A fitted model's guesses for materials that may not exist (not simulated directly).

Calculations on P on S's site in Ag2ZnSiS4 (Pmn21) with ML-DD-RSH-CAM (remark: further charges may be stable) yield a (0/−) charge transition level above the VBM of 1.38 eV. Calculations on MgNi₆Ge₆ (#191) with ML-r2SCAN yield a plasma frequency ω_p of 3.91 eV.